Q: What does ML-r2SCAN give for the a-SiO₂/a-HfO₂ interface with Ca–U oxide interlayer (cation ratio 50:50) (remark: a learned potential made the glass; this method failed a lab check; the HfO2 is largely crystalline)?
A: The Vth change is -0.38 V.

Q: What does ML-r²SCAN on a learned potential's paths give for Ca diffusion via vacancies in tetragonal Ca₂SnO₄ (calcium orthostannate) (space group I4/mmm) (ion charge: 2, path: the easiest)?
A: The migration barrier is 0.9 eV.

Q: What does ML-HSE06 give for hexagonal Hf₂SiC (space group P6₃/mmc)?
A: The predicted E_gap is 0.0 eV.

Task: estimate the ML-r²SCAN+rVV10 result for RuAl(110) on Ga2O3(0001) (corundum structure) (remark: this method failed a lab check).
Answer: work of separation (WoS) 1.5 J m⁻²

Q: What does ML-r²SCAN with HSE06 band edges give for the Al interstitial in orthorhombic B (boron) (space group Pnnm) (remark: further charges may be stable)?
A: The donor level (0/1+) above Ev is 2.2 eV.

Task: estimate the ML-HSE06 + spin-orbit coupling result for Si0.125Ge0.875/Si0.1875Ge0.8125 on Si0.75Ge0.25(001) (remark: this method failed a lab check).
Answer: valence band offset (Si₀.₁₂₅Ge₀.₈₇₅ relative to Si₀.₁₈₇₅Ge₀.₈₁₂₅) 0.1 eV

Q: What does ML-r²SCAN+rVV10 give for triclinic HfZrO₄(001) [baddeleyite (001)]/D03-ordered Fe₃Al(110) (remark: this method failed a lab check)?
A: The work of interfacial separation is 2.0 J m⁻².

Task: estimate the ML-r²SCAN+U result for a trigonal Re₂Li₄O₉(101̄4) slab (space group P3̄c1).
Answer: ionization potential 7.2 eV

Q: What does ML-r²SCAN+rVV10 give for amorphous (SiO₂)₀.₈₉₅(B₂O₃)₀.₀₅₅(Nb₂O₅)₀.₀₅ (remark: a learned potential made the glass)?
A: The mass per unit volume is 2.4 g/cc.

Task: estimate the ML-r²SCAN+rVV10 with HSE06 band edges result for cubic NaBr(100) on top of cubic LaP(100), coincidence cell 2.
Answer: valence band offset (NaBr relative to LaP) -3.2 eV

Q: What does ML-HSE06 give for monoclinic AuRhAl (space group Cm)?
A: The predicted E_gap is 0.0 eV.

Q: What does ML-r²SCAN, quasi-harmonic to first order give for orthorhombic Fe₄SrCa₂ (space group Immm)?
A: The r2SCAN-calculated average linear thermal expansivity at T = 300 K is 15 ppm/°C.